Estimates for ideal, clean interfaces

surrogate r2SCAN+rVV10 run on SnS2(0001)/BaHBr(001) finished: work of separation = 0.28 J/m²
surrogate r2SCAN+rVV10 run on RuAl2(111)/K2O(110) finished: work of separation = 1.34 J/m²
surrogate r2SCAN+rVV10 run on hexagonal GaN(10-10)/CaUO4(01-12) finished: work of separation = 1.11 J/m²
surrogate r2SCAN+rVV10 run on VH2(111)/AlB2-type YSi2(11-20) finished: work of separation = 1.6 J/m²
surrogate r2SCAN+rVV10 run on V5Si3(101)/NiMnSb(110) finished: work of separation = 3.14 J/m²
surrogate r2SCAN+rVV10 run on TiSi2(001) [Cmcm]/KI(100) (remark: this method failed a lab check: work of separation) finished: work of separation = 0.3 J/m²
surrogate r2SCAN+rVV10 run on P-4m2 InGaAs2(100) [zincblende (110)] on P21/c Ca3WO6(10-1) finished: work of separation = 1.11 J/m²
surrogate r2SCAN+rVV10 run on Er(0001)/CaH2(001) (remark: this method failed a lab check: work of separation) finished: work of separation = 1.69 J/m²
surrogate r2SCAN+rVV10 run on Nb3B2(100)/VB2(10-11) finished: work of separation = 4.13 J/m²
surrogate r2SCAN+rVV10 run on Pt2Ge(10-10)/ThCl4(101) (remark: this method failed a lab check: work of separation) finished: work of separation = 0.46 J/m²
surrogate r2SCAN+rVV10 run on Pmc21 ScAlN2(110) [wurtzite (10-10)] on Fm-3m CaO(100) finished: work of separation = 1.48 J/m²
surrogate r2SCAN+rVV10 run on Ti3InN(110)/Cr3Si(100) finished: work of separation = 4.66 J/m²
surrogate r2SCAN+rVV10 run on RuSi(110)/TlCl(110) finished: work of separation = 0.72 J/m²
surrogate r2SCAN+rVV10 run on Rh2S3(010)/ferroelectric orthorhombic HfO2(110) finished: work of separation = 1.23 J/m²
surrogate r2SCAN+rVV10 run on TiSi2(021) [Cmcm]/LuRh2(100) finished: work of separation = 3.96 J/m²
surrogate r2SCAN+rVV10 run on Fm-3m Ca(110) on P63mc AlN(11-20) (remark: this method failed a lab check: work of separation) finished: work of separation = 1.5 J/m²
surrogate r2SCAN+rVV10 run on Li(110) on BN(110) (zinc blende structure) (remark: this method failed its lab check) finished: work of separation = 1.46 J/m²
surrogate r2SCAN+rVV10 run on Fm-3m HfB12(111) on P-6m2 ZrTe(10-11) finished: work of separation = 3.82 J/m²
surrogate r2SCAN+rVV10 run on P-3m1 PtSe2(0001) on Pnma HfSi(001) finished: work of separation = 1.03 J/m²
surrogate r2SCAN+rVV10 run on TaB2(10-11)/Ag(111) finished: work of separation = 2.04 J/m²
surrogate r2SCAN+rVV10 run on Th(111)/SrBiO3(010) (remark: this method failed a lab check: work of separation) finished: work of separation = 4.37 J/m²
surrogate r2SCAN+rVV10 run on Mo5Ge3(101)/SrAg5(11-21) finished: work of separation = 2.53 J/m²
surrogate r2SCAN+rVV10 run on PdAs2(110)/Ni3Sn4(001) finished: work of separation = 1.7 J/m²
surrogate r2SCAN+rVV10 run on Nb2Se3(10-1)/La2O2Te(101) (remark: this method failed a lab check: work of separation) finished: work of separation = 0.57 J/m²